Calculated results with some random noise added

approximate HSE06 run on sapphire (aluminium oxide), defect pair of lanthanum replacing aluminum and zinc replacing aluminum (LaAl–ZnAl) finished: binding energy (La_Al[0] + Zn_Al[0] -> (La_Al-Zn_Al)[0], positive = bound) = 0.95 eV
approximate HSE06 run on monoclinic HfO2 [P21/c], N on O's site next to Sn on Hf's site (remark: some electrons of N_O–Sn_Hf(-3) may be the host's own) finished: binding energy (N_O[−1] + Sn_Hf[−2] -> (N_O-Sn_Hf)[−3], positive = bound) = -0.45 eV
approximate HSE06 run on m-zirconium oxide, defect pair of germanium replacing zirconium and yttrium replacing zirconium (GeZr–YZr) finished: (0/−1) defect level above the top of the valence band = 0.92 eV
approximate HSE06 run on 4H-silicon carbide, defect pair of boron replacing silicon and beryllium replacing silicon (BSi–BeSi) finished: binding energy (B_Si[−1] + Be_Si[−2] -> (B_Si-Be_Si)[−3], positive = bound) = -1.07 eV